* orthorhombic Ca-Ag-Cu compound Ca$_{4}$AgCu$_{3}$ [Pmm2]: ML-r²SCAN plasma energy ħω_p 4.64 eV
* triclinic barium vanadium sulfide BaV$_{10}$S$_{16}$ [P$\bar{1}$]: ML-r²SCAN plasma energy ħω_p 0.43 eV
* Sc2CuIn [I4/mmm]: ML-r²SCAN plasma energy ħω_p 3.32 eV
* Yb2EuCuSb3Pd2 [P21/c]: ML-r²SCAN plasma energy ħω_p 2.03 eV